Neural-network predictions for real and hypothetical materials (not simulated directly).

With ML-r²SCAN with HSE06's shift, we obtain for amorphous Sn76Ca10La8Zn6 oxide (remark: a learned potential made the glass; this method failed a lab check) a predicted Tauc gap of 2.66 eV.